Machine-learning estimates, not calculations

1. wurtzite AlN, iron substituting for aluminum paired with zinc on the aluminum site: ML-HSE06 defect-pair binding energy for Fe_Al(0) + Zn_Al(-1) → Fe_Al–Zn_Al(-1) 0.09 eV